Estimates, from a fitted model

# ML-estimated refractive index; ML-estimated thermal conductivity λ [W/mK]; ML-estimated band gap [eV]
KHgCl3: 1.7 0.51 3.77
Ge1 Mo1 O6 Sr2: 1.9 3.55 1.12
Ba1 In4 Te7: 3.1 0.420 1.38
SrZn2S3: 2.3 1.91 3.44
Nb0.64Ta0.36BO4: 2.3 12.6 4.39
Cd2 F12 Rb2 S3: 1.5 0.78 5.41
SbCu3AgO6: 2.4 2.20 1.81
H3CSeCl3: 1.8 1.43 3.80
Cl4 Co1 Cs3 O3 S1: 1.6 0.86 3.18
Ba2 F1 N1: 2.2 1.10 1.93
Cl1 Ho1 O3 S1: 1.7 2.56 5.59
Ca1 Cl3 H4 O2 Rb1: 1.6 0.93 6.97
Bi3 Cl1 O12 Si2 Zn4: 2.0 1.27 3.34
MgCuF4: 1.4 3.88 4.67
Ga1 H8 La5 Na2 O14: 1.8 1.51 5.02
Ca2 H8 N2 O12 S3 [No. 198]: 1.6 1.05 6.99
Ca3 Fe2 Ni2 O5 Se2: 2.4 2.72 1.27
Ru0.95Rh0.05S2: 3.8 16.4 1.32
Ce1 Cu1 O1 S2: 3.1 1.97 1.32
Bi1 In6 Te10: 3.4 0.57 0.79
Cr1 F4 K1 [No. 14]: 1.5 2.25 4.11
Ga1 Ge1 K1 O4: 1.6 3.15 5.31
Ce0.78Sm0.22O1.8: 2.3 5.9 3.21
C1 K3 Mn1 O7 P1: 1.6 1.31 4.90
Ba3 O6 Y2 [No. 139]: 1.9 1.71 4.46
Nd1.9La0.1O3: 2.1 2.35 4.90
Co1 K1 N1 O4: 1.6 1.82 3.02
Cu2 F15 K3 Pt2: 1.5 1.38 2.94
Br17 Cd1 Nb3: 2.3 0.62 2.11
Eu2MnNiO6: 2.6 3.45 1.46
B2CaCdO5: 1.7 3.54 4.67
CrCl2.95H0.05: 2.0 2.01 2.24